Within ML-r2SCAN+rVV10, Ta76N24 glass (2.543 g/cc) (remark: a learned potential made the glass) is found to have a formation energy E_f of -0.3 eV/atom.
non-crystalline Ge18Sr62In20 was studied in ML-r2SCAN+rVV10 (remark: a learned potential made the glass), where its formation energy E_f equals -0.3 eV/atom.